ML WSSe (Se side down) contacted by RhTe2 by ML-r2SCAN+rVV10 -> unrelaxed work of separation 0.3 J/m²
ML α-In2Se3 (tetrahedral In down) contacted by IrTe2 by ML-r2SCAN+rVV10 -> unrelaxed work of separation 0.3 J/m²
ML PtSe2 contacted by 1T-TaSe2 by ML-r2SCAN+rVV10 -> unrelaxed work of separation 0.3 J/m²
ML ZrSe3 contacted by Pb(100) by ML-r2SCAN+rVV10 -> unrelaxed work of separation 0.7 J/m²
ML HfSe2 contacted by Cd(10-10) by ML-r2SCAN+rVV10 -> unrelaxed work of separation 0.4 J/m²
ML MoTe2 contacted by Bi(0001) by ML-r2SCAN+rVV10 -> unrelaxed work of separation 0.3 J/m²
monolayer MoSe2 on Pd(111) by ML-r2SCAN+rVV10 -> unrelaxed work of separation 1.3 J/m²
ML SnSe contacted by Sc(0001) by ML-r2SCAN+rVV10 -> unrelaxed work of separation 4.2 J/m²
ML SnS2 contacted by TaS2 by ML-r2SCAN+rVV10 -> unrelaxed work of separation 0.2 J/m²
monolayer GaTe on Ag(111) by ML-r2SCAN+rVV10 -> unrelaxed work of separation 0.6 J/m²
ML ZrNCl contacted by TiN(100) by ML-r2SCAN+rVV10 -> unrelaxed work of separation 0.8 J/m²
ML arsenene contacted by Zr(0001) by ML-r2SCAN+rVV10 -> unrelaxed work of separation 4.1 J/m²
ML PdSe2 contacted by graphite by ML-r2SCAN+rVV10 -> unrelaxed work of separation 0.3 J/m²
ML MoSSe (S side down) contacted by Sb(01-12) by ML-r2SCAN+rVV10 -> unrelaxed work of separation 0.4 J/m²
ML BiOCl contacted by ZrSiSe by ML-r2SCAN+rVV10 -> unrelaxed work of separation 0.2 J/m²
ML Sb2Te3 contacted by Co(10-10) by ML-r2SCAN+rVV10 -> unrelaxed work of separation 2.3 J/m²